Task: estimate the ML-HSE06 result for O4PaY (C2/m, #12).
Answer: estimated energy gap including spin-orbit interaction 4.39 eV